Surrogate-model predictions for real and hypothetical materials (not simulated directly):

According to ML-DFT-r2SCAN, the dilute limit of Nb doping in bct In has a solution enthalpy referenced to the pure solute element of 1.2 eV.

At the ML-DFT-r2SCAN level, Al3 Be4 Ge2 Ti3 (space group R3̄m, rhombohedral) shows a ΔHf of -0.3 eV/atom.